Formula, Theory, Remark, Result
amorphous La₀.₄Si₀.₃₁Al₀.₂₉OxNy (N/(N+O) = 0.08), ML-r2SCAN meta-GGA, a learned potential made the glass, predicted band gap including tail states 3.73 eV
amorphous Si₀.₉₁Ta₀.₀₆La₀.₀₃OxNy (N/(N+O) = 0.36), ML-HSE06 hybrid DFT, a learned potential made the glass, predicted band gap including tail states 3.71 eV
amorphous As₁₁Ge₁₄Se₇₅, ML-r2SCAN+D3, a learned potential made the glass, predicted E_gap (excl. tail states) 1.74 eV
amorphous Si42Sr29Y29 oxynitride with 10% N, ML-HSE06 hybrid DFT, a learned potential made the glass, predicted band gap including tail states 4.55 eV
amorphous Sb14As20S66, ML-r2SCAN+D3, a learned potential made the glass, predicted E_gap (excl. tail states) 1.86 eV
amorphous Mg59Si24Al17 oxide, ML-HSE06 hybrid DFT, a learned potential made the glass, predicted band gap including tail states 5.01 eV
amorphous Ge₇₃Sb₂₇, ML-r2SCAN+D3, a learned potential made the glass, predicted E_gap (excl. tail states) 1.16 eV
amorphous Al68Si32 oxynitride with 17% N, ML-r2SCAN meta-GGA, a learned potential made the glass, predicted band gap including tail states 3.55 eV
amorphous Si₀.₅₆Sc₀.₃₅Ti₀.₀₉OxNy (N/(N+O) = 0.06), ML-HSE06 hybrid DFT, a learned potential made the glass, predicted band gap including tail states 4.23 eV
"amorphous SiO₂-SrO-Y₂O₃ (41.1 mol% SrO and 11.1 mol% Y₂O₃, balance SiO₂)", ML-r2SCAN meta-GGA, a learned potential made the glass, predicted band gap including tail states 4.32 eV
amorphous As₈Ge₁₃Sb₁₂Se₆₇, ML-HSE06 hybrid DFT, a learned potential made the glass, predicted E_gap (excl. tail states) 2.18 eV
amorphous Si₀.₇₈Ta₀.₁₈Ti₀.₀₄OxNy (N/(N+O) = 0.24), ML-HSE06 hybrid DFT, a learned potential made the glass, predicted band gap including tail states 3.39 eV
amorphous Se₈₆Si₁₄, ML-r2SCAN+D3, a learned potential made the glass, predicted E_gap (excl. tail states) 1.80 eV
amorphous Ge₅₀S₂₇Se₂₃, ML-HSE06 hybrid DFT, a learned potential made the glass, predicted E_gap (excl. tail states) 1.95 eV
amorphous Si₀.₉₃Ti₀.₀₇OxNy (N/(N+O) = 0.12), ML-r2SCAN meta-GGA, a learned potential made the glass, predicted band gap including tail states 2.62 eV
amorphous As₂₀Ga₂₂Se₂₈Si₁₅Te₁₅, ML-r2SCAN+D3, a learned potential made the glass, predicted E_gap (excl. tail states) 1.62 eV
amorphous Ti₀.₆₅Si₀.₃₅OxNy (N/(N+O) = 0.19), ML-r2SCAN meta-GGA, a learned potential made the glass, predicted band gap including tail states 2.15 eV
amorphous Si26Se50Te24, ML-r2SCAN+D3, a learned potential made the glass, predicted E_gap (excl. tail states) 1.73 eV
amorphous S27Ga32Se30Te11, ML-HSE06 hybrid DFT, a learned potential made the glass, predicted E_gap (excl. tail states) 2.18 eV
amorphous Ti₀.₆₈Ge₀.₃₂O₂, ML-r2SCAN meta-GGA, a learned potential made the glass, predicted band gap including tail states 2.99 eV
amorphous As₁₁Ga₁₇Se₃₉Te₃₃, ML-HSE06 hybrid DFT, a learned potential made the glass, predicted E_gap (excl. tail states) 1.57 eV
amorphous Si84Sc16 oxynitride with 40% N, ML-r2SCAN meta-GGA, a learned potential made the glass, predicted band gap including tail states 3.10 eV
amorphous Sb8Ga9Si72Se11, ML-HSE06 hybrid DFT, a learned potential made the glass, predicted E_gap (excl. tail states) 1.88 eV
amorphous Ge₁₁Se₈₉, ML-HSE06 hybrid DFT, a learned potential made the glass, predicted E_gap (excl. tail states) 2.30 eV